# Machine-learning estimates

Formula; Symmetry; Functional; ε_2^inter(0.75 eV)
Cu5Ru4; I4/mmm; ML-r²SCAN; 87
Mg4NbCu5; P4/mmm; ML-r²SCAN; 56